Approximate values from a learned model for known or invented materials (not simulated directly):

1. Al1 Mg2 Sc1 Si1 Y1 (#4): ML-r2SCAN ratio of absorption cross-section to particle volume for a small sphere suspended in water at wavelengths of 400 to 700 nm 16 μm²/μm³